<!-- GeO4Sn ML-estimated shear modulus μ: 100 GPa -->
Example 2.3. Cu4NbO14ScY4 has an ML-estimated shear modulus of 71 GPa.